Surrogate-model predictions

{"formula": "α-quartz SiO2", "sg": "P3221", "case": "nearest-neighbor pair of Te at an O site and Na on the Si site", "xc": "ML-estimated HSE06", "fixed-charge binding energy for Na_Si(-1) + Te_O(0) → Na_Si–Te_O(-1) [eV]": 5.16}
{"formula": "monoclinic Ga2O3", "case": "Mo_Ga-Na_Ga pair", "xc": "ML-HSE06", "remark": "shallow levels aren't counted", "transition level above valence band (0/-1) [eV]": 2.82}
{"formula": "monoclinic HfO2", "sg": "P21/c", "case": "one N atom in an interstitial position next to an extra Fe atom between lattice sites", "xc": "surrogate HSE06", "binding energy at E_F = the host's own trapped hole's level [eV]": -2.19}
{"formula": "cubic GaAs", "case": "Sn on the Ga site paired with Ti replacing a Ga atom", "xc": "ML-estimated HSE06", "remark": "shallow levels aren't counted", "depth of the +2/+1 level below the CBM [eV]": 0.94}
{"formula": "alpha-Al2O3", "sg": "R-3c", "case": "B occupying one Al site adjacent to a single P atom replacing Al", "xc": "surrogate HSE06", "remark": "shallow levels aren't counted", "transition level for -3/-4 relative to the VBM [eV]": 7.27}
{"formula": "silicon", "case": "P_Si-Cu_i complex", "xc": "estimated HSE06", "binding energy (positive if they attract) (between neutral defects) [eV]": 0.45}
{"formula": "diamond", "case": "Mg on C's site next to interstitial Cl", "xc": "ML-HSE06", "remark": "shallow levels aren't counted", "location of ε(+2/+1) above the valence band edge [eV]": 0.13}
{"formula": "3C-SiC", "case": "Ru atom at an interstitial site, q = 0", "xc": "ML-estimated r2SCAN", "migration barrier [eV]": 2.24}
{"formula": "zinc-blende SiGe", "sg": "F-43m", "case": "In at a Si site paired with a Se atom occupying a Ge site, an ordered alloy", "xc": "ML-estimated HSE06", "remark": "shallow levels aren't counted", "location of ε(+1/0) above the valence band edge [eV]": 1.02}